Estimated by a model fitted to DFT

C on O's site next to interstitial Mn in monoclinic ZrO2 was studied in ML-estimated HSE06 (remark: shallow levels aren't counted), where its thermodynamic +1/0 level above the valence band equals 3.1 eV.